{"compound": "Ir₃Zn/a-ZrO₂ interface", "method": "ML-r2SCAN", "remark": "a learned potential made the glass; this method failed a lab check", "effective work function [eV]": 4.53}
{"compound": "Bi3Sr on amorphous SiO2", "method": "ML-r2SCAN", "remark": "a learned potential made the glass; this method failed a lab check", "effective work function [eV]": 3.32}
{"compound": "largely disordered SrZr/a-ZrO₂ interface, with 7 O/nm² at the interface", "method": "ML-r2SCAN", "remark": "a learned potential made the glass; this method failed a lab check", "effective work function [eV]": 3.47}
{"compound": "Hf₃Rh/a-ZrO₂ interface", "method": "ML-r2SCAN", "remark": "a learned potential made the glass; this method failed a lab check", "effective work function [eV]": 3.67}